compound; symmetry; method; formation energy from the elements [eV atom⁻¹]
Ba₅WN₄F₂; No. 38; ML-r2SCAN; -1.64